# A fitted model's guesses (not first-principles results)

an ML model of a dielectric-dependent hybrid with spin–orbit coupling run on CaSnO3/SrSnO3 interface, coherently strained to (001)-oriented SrTiO3 (remark: this method failed a lab check) finished: electron barrier from the first layer into the second = -0.43 eV